Estimates, from a fitted model

For each compound: ML-estimated thermal conductivity [W/mK]; ML-estimated volume per atom [Å^3]
SbPd₂ = 14.8, 16.9
Au2S3 = 3.08, 22
Sm₂Hf₂O₇ = 1.96, 13.5
Cs3BiI2O6 = 0.58, 24
PdAuSb = 14.5, 18.6
Sr0.9Sn0.1S = 2.11, 27
TiFeBi₀.₈₉Nd₀.₁₁PbO₆ = 1.65, 12.9
As₄Er₃K₃S₁₆ = 1.14, 25
PRh = 15.4, 13.8
Ba₀.₅₄La₀.₀₀₁F₂.₄₆ = 1.22, 15.7
NbMn₂P₁₂ = 8.5, 14.9
Li₈SiSn₃ = 8.6, 17.8
Er2Nd2Lu2Ge6O21 [C2/m] = 2.99, 13.6
PO₂ = 5.0, 13.5
CaCd₂Bi₂ = 1.30, 30
EuBr0.16Cl1.84 [Fm-3m] = 1.08, 26
Al₀.₂₅Ga₀.₇₅Te₂Tl = 0.486, 31
Ca₃Ir₄Al₁.₆Ge₂.₄ = 3.32, 19.2
GeC = 536, 11.9
Ni₁₁As₅.₃₆P₂.₆₄ = 12.7, 12.9
NdCuMoO = 11.3, 16.3
HfSbNi = 11.0, 17.4
NaK₂I₃ = 1.10, 40
POF = 3.65, 17.1